Hf7Fe4AsIr4(210) surface (P4/mmm, tetragonal) / ML-DFT-r2SCAN / surface energy 2.19 J/m2
Ho2Pt8B (Amm2), (115) surface / ML-DFT-r2SCAN / surface energy 1.62 J/m2
ordered ZnSe0.25S0.75(210) surface (P-43m, cubic) / ML-DFT-r2SCAN / surface energy 0.77 J/m2
FeGaTeO6 (P-31c), (0001) surface / ML-DFT-r2SCAN / surface energy 0.99 J/m2